Estimates, from a fitted model

For each compound: ML-estimated bulk modulus [GPa]; ML-estimated formation enthalpy [eV atom⁻¹]; ML-estimated Debye temperature Θ_D [kelvin]; ML-estimated highest phonon frequency [THz]
Ga0.9Te2Au0.1 = 30.4 -0.34 190 7.0
Ru$_{0.6}$V$_{0.4}$ = 258 -0.18 410 8.8
SmZn$_{3}$BiS$_{6}$ = 56 -1.1 270 11
AsSr = 45.8 -1.2 250 6.8
Ca$_{2}$YTbO$_{6}$ = 122 -3.5 460 20
SnPF = 30.7 -1.2 240 14
BSH$_{9}$N$_{3}$ = 11.0 -0.38 300 110
MnGa$_{2}$ = 79 -0.19 380 7.9